A machine-learned model estimated all of the following values to approximate the stated functional; they are not calculations or measurements. Some random noise has been added.

Note that the estimated HSE06 complex binding energy (isolated defects minus complex) for neutral pair from neutral constituents for Si-site Y adjacent to Cu at an interstitial site in quartz (SiO₂) (P3₂21, trigonal) is 6.4 eV.
Within estimated HSE06, the complex binding energy (energy released on pairing) for neutral defects for a nickel–sodium defect pair ($\mathrm{Ni_{i}}$–$\mathrm{Na_{B}}$) in cubic BAs (#216) comes to 3.2 eV.
We consider Zr on Si's site next to interstitial Pd in HfSiO4 (I41/amd), for which the estimated HSE06 pairing energy for neutral pair from neutral constituents (positive means attraction) is 0.9 eV.
Turning to interstitial vanadium paired with a C atom occupying a N lattice site in wurtzite AlN, the estimated HSE06 binding energy (energy cost of separating the pair) for neutral defects amounts to about 5.3 eV.
